crystal  space group  case  method  remark  result
ZnNdAsO  P4/nmm  temperature: 300  ML-r2SCAN meta-GGA  -  Tr(κL)/3 of the isotopically pure material at room temperature (BTE, r2SCAN functional) 6.4 W/m-K
IrV₁₂Si₃  Pmmm  -  ML-r2SCAN meta-GGA  -  shear modulus of elasticity 109 GPa
MoTl₂I₂Cl₄  I4/mmm  -  ML-r2SCAN+U+rVV10  -  CBM effective mass 1.48 mₑ
a-Fe₆₆Co₂₂B₁₀Hf₂  -  -  ML-r2SCAN meta-GGA  a learned potential made the glass  dens. 8.01 g cm⁻³
film of CsPbBr₃(010) [Pnma] on MoSe₂(0001) [P6₃/mmc], lattice match 2  -  -  ML-r2SCAN+rVV10  this method failed a lab check  work of separation 0.24 J m⁻²
Li₂CsCl₃  Pbcn  -  ML-r2SCAN meta-GGA  -  optical dielectric constant calculated with r2SCAN 2.50
C₇H₁₆N₆O₃  Cm  -  ML-r2SCAN+rVV10  -  bulk elastic modulus 17.3 GPa
melt-quenched amorphous 59.1ZnO–33.3SnO₂–7.5La₂O₃ (mol%)  -  -  ML-r2SCAN+rVV10  a learned potential made the glass  formation energy -1.96 eV/atom
BeCu on InAlAs₂(110)  -  -  ML-r2SCAN with HSE06 band edges  this method failed a lab check  φBn 0.44 eV
crystalline Re on amorphous HfO2 with 7 O/nm² between them  -  -  ML-r2SCAN meta-GGA  a learned potential made the glass; this method failed a lab check  EWF 4.95 eV
IrO₂(110)/single-layer PtTe₂  -  -  ML-r2SCAN+rVV10 with HSE06 band edges  this method failed a lab check  φBn 0.81 eV
Hf₃C₂N  P3̄m1  (101̄1) facet  ML-r2SCAN meta-GGA  -  DFT-r2SCAN adsorption energy of atomic oxygen -1.18 eV